Estimated by a model fitted to DFT

With ML-r2SCAN, we obtain for migration of interstitial Se in HfO2 in P21/c (monoclinic, charge 0) a migration enthalpy of 1.99 eV.